Machine-learning estimates, not calculations

With ML-r²SCAN+rVV10, we obtain for a film of TlAgTe(001) on Ba5Nb4O15(0001) a work of separation of 0.48 J/m².